# A fitted model's guesses

- rhombohedral Na3MoO3F3 (space group R3), at 300 K: ML-r2SCAN specific-heat-weighted anharmonic phonon linewidth in percent of frequency 3.94